Machine-learning estimates, not calculations

Calculations on I4/mcm Ta5Si3(110) on Pbcn Mo2C(010) with estimated r²SCAN+rVV10 yield a W$_{sep}$ of 5.8 J m-2.